Learned estimates of DFT results for materials that may not exist:

- monoclinic LaZnPdRu<sub>2</sub>Pt<sub>4</sub> (P2<sub>1</sub>/m): ML-DFT-r2SCAN reflectivity at the dip wavelength 58 %
- trigonal SrMgSb<sub>2</sub> (P-3m1): ML-DFT-r2SCAN reflectivity at the dip wavelength 24 %
- orthorhombic Ta<sub>2</sub>Ru<sub>5</sub>P (Pbam): ML-DFT-r2SCAN reflectivity at the dip wavelength 51 %
- Sc3AlFe4Cu3Ni16Rh2 (Cm): ML-DFT-r2SCAN reflectivity at the dip wavelength 58 %
- tetragonal YRuTaN (P4/nmm): ML-DFT-r2SCAN reflectivity at the dip wavelength 41 %
- monoclinic Y<sub>6</sub>PtAs<sub>5</sub> (C2/m): ML-r2SCAN+rVV10 reflectivity at the dip wavelength 32 %
- orthorhombic Sr<sub>2</sub>Zn<sub>3</sub>Mg<sub>5</sub> (Ibam): ML-DFT-r2SCAN reflectivity at the dip wavelength 60 %
- MgNi4Sb2 (Pmc21): ML-DFT-r2SCAN reflectivity at the dip wavelength 39 %
- tetragonal Ru<sub>3</sub>AlIn<sub>2</sub> (P4/mmm): ML-DFT-r2SCAN reflectivity at the dip wavelength 32 %
- cubic InNi<sub>4</sub>Au (F-43m): ML-DFT-r2SCAN reflectivity at the dip wavelength 47 %
- hexagonal CaAl<sub>3</sub>Sn<sub>2</sub> (P6/mmm): ML-DFT-r2SCAN reflectivity at the dip wavelength 66 %
- monoclinic Sc<sub>3</sub>ZrRu (C2/m): ML-DFT-r2SCAN reflectivity at the dip wavelength 47 %